Machine-learning estimates, not calculations

surrogate r²SCAN+rVV10 predicts that P-3m1 TiTe2(0001) on Pmmn CuTe(001) has a work of separation of 0.27 J/m².
surrogate r²SCAN+rVV10 predicts that Pnma GdScO$_3$(100) with a P-3m1 Ta$_2$C(0001) overlayer (remark: this method failed a lab check: work of separation) has a work of separation of 2.47 J/m².
surrogate r²SCAN+rVV10 predicts that R-3m Sr$_2$NI(0001) with a P4$_2$/mnm CrO$_2$(110) overlayer (remark: this method failed a lab check: work of separation) has a work of separation of 0.55 J/m².
surrogate r²SCAN+rVV10 predicts that F-43m AlSb(100) with a Cmcm SnSe(010) overlayer has a work of separation of 0.7 J/m².